Rough figures, taken from calculations and perturbed at random

Formula, Space group, System, Functional, Remark, Result
wurtzite AlN, P63mc, one H atom in an interstitial position paired with a single Mg atom replacing Al at nearest-neighbour distance, approximate HSE06, -, binding energy of the complex formed via Mg_Al(0) + H_i(+1) → Mg_Al–H_i(+1) -0.03 eV
m-HfO2, -, Sn_Hf-N_i pair, approximate HSE06, N_i(-3) can rearrange into a lower defect; the host may rearrange around N_i(-3); N_i can rearrange into a lower defect, association energy for Sn_Hf(0) + N_i(-3) → Sn_Hf–N_i(-3) 0.41 eV
HfZrO4, Pc, "La on Zr's site next to W on Hf's site, an ordered alloy", approximate HSE06, the host may rearrange around La_Zr(+2), binding energy (positive if they attract) (Fermi level at the host's own trapped hole's level) -0.39 eV
bixbyite In2O3, -, Zn_In-V_In pair, approximate HSE06, the host may rearrange around Zn_In–v_In(0), binding energy in the neutral charge state 0.94 eV
zinc-blende GaAs, -, Ga vacancy beside substitutional Si on the Ga sublattice, approximate HSE06, v_Ga can rearrange into a lower defect, binding energy (positive if they attract) (Fermi level at the valence band's top) 0.14 eV
4H-SiC, P63mc, O on C's site next to Si on C's site, approximate HSE06, -, binding energy (Fermi level at the valence band's top) -0.07 eV
wurtzite GaN, P63mc, Al on Ga's site next to interstitial F, approximate HSE06, Al_Ga–F_i can rearrange into a lower defect; F_i can rearrange into a lower defect, Fermi-level-dependent binding energy at mid-gap 0.56 eV
"hafnon, HfSiO4", -, P on Si's site next to Y on Hf's site, approximate HSE06, -, binding energy of the pair in charge state +1 0.51 eV